Task: estimate the ML-r2SCAN + SOC result for CsTaBr6 in C2/c, monoclinic.
Answer: coefficient α of the SOC-induced valence-band spin splitting 0.0000 eV Å

Q: What does ML-r2SCAN+U shifted to the HSE06 gap give for CeFe5Cu4IrO18 in P63/mmc, hexagonal?
A: The refractive index at 589 nm is 3.11.

Q: What does ML-r2SCAN and r2SCAN+rVV10 give for RbPbIBr2 in P4/mbm, tetragonal?
A: The ionic dielectric constant is 15.4.

Task: estimate the ML-r2SCAN+rVV10 shifted to the HSE06 gap result for GaGeSbSe in P3m1.
Answer: refractive index at 589 nm 3.97

Q: What does ML-DFT (r2SCAN) give for CaRu2Pt2C in P4/mmm, tetragonal?
A: The Weiss constant θ is 167 K.

Task: estimate the ML-DFT (r2SCAN) result for Sr5CaAu6 in Immm, orthorhombic.
Answer: total DOS at the Fermi energy 0.69 per eV per atom

Task: estimate the ML-DFT (r2SCAN) result for NaNO3 in Pnma, orthorhombic.
Answer: universal anisotropy factor AU 0.83

Q: What does ML-r2SCAN+rVV10 with HSE06 band edges give for a P dopant on a Se site in BaAsSe3 in P21/c, monoclinic (defect formation energy minimized over growth conditions) (remark: further charges may be stable)?
A: The defect formation energy at the valence band maximum (q = +1) is 1.63 eV.